# Predictions of a model fitted to DFT (not first-principles results)

Ca2Ba(ScO3)2 (R-3m) by ML-r²SCAN => formation energy from the elements -3.32 eV per atom
tetragonal HgAl$_2$SiAs$_4$ (P$\bar{4}$2m) by ML-r²SCAN => estimated E$_{gap}$ 0.87 eV
orthorhombic Co$_2$MnSb (Cmcm) by ML-r²SCAN => room-temperature resistivity 19.6 uOhm cm
interface of SrZr$_{0.25}$Ti$_{0.75}$O$_3$ with La$_{0.5}$Y$_{0.5}$Sc$_{0.5}$Lu$_{0.5}$O$_3$ (substrate: La$_{0.5}$Bi$_{0.5}$Al$_{0.5}$Sc$_{0.5}$O$_3$(001)) by an ML model of a dielectric-dependent hybrid + spin-orbit coupling (remark: this method failed a lab check) => ΔE$_c$ (second layer relative to the first layer) 3.14 eV
monoclinic C$_{14}$H$_{13}$NO (Pc) by ML-r²SCAN (remark: without LO-TO splitting) => ω$_{max}$(Γ) 3195 1/cm
La2O3 (P-3m1) by ML-PBEsol+U => static dielectric constant 27.5
orthorhombic SrNi$_5$Sb$_2$ (Immm), Sb diffusion via vacancies, ion charge: 2, path: the easiest by ML-HSE06 on a learned potential's paths => migration barrier 1.18 eV
triclinic Bi$_7$Ta$_3$O$_{18}$ (P1), vanadium replacing O by ML-r2SCAN with HSE06 band edges (remark: further charges may be stable) => charge-state transition level (+1/0) referenced to the VBM 2.62 eV
orthorhombic Ca$_6$PbGeO$_2$ (010) surface (Pmc2$_1$) by an ML model of the study of adsorption in HSE06+D4 (starting from r2SCAN's structures) => E$_{ads}$(S) from HSE06+D4 -2.62 eV
monoclinic CsTlSnTe$_2$S (C2/m) by ML-HSE => estimated E$_{gap}$ 1.78 eV
orthorhombic Sr$_3$RhIn$_3$Sn$_2$ (Fmm2) by ML-GGA-PBEsol => room-temperature resistivity 59 uOhm cm
Ca3Tl3Si8Ni8Ru2 (Fm-3m), neutral Ni vacancy, Ni-rich by ML-r²SCAN => energy of formation 1.00 eV
monoclinic BeGe$_3$O$_7$ (100) surface (P2$_1$/m), from the bulk band edges by ML-HSE => E$_{vac}$ − E$_{VBM}$ 9.17 eV
a-Si$_{0.54}$Ta$_{0.24}$Zr$_{0.22}$O$_{1.196}$N$_{0.616}$ by ML-r2SCAN+rVV10 (remark: a learned potential made the glass) => formation energy -2.41 eV per atom
Bi (0001) [R$\bar{3}$m] contact on BP (110) [F$\bar{4}$3m] by ML-r2SCAN+rVV10 with HSE06 band edges (remark: this method failed a lab check) => Φ$_{Bn}$ 1.15 eV
a-(TiO$_2$)$_{0.642}$(Y$_2$O$_3$)$_{0.258}$(SiO$_2$)$_{0.101}$ by ML-r²SCAN (remark: a learned potential made the glass) => formation energy -3.24 eV per atom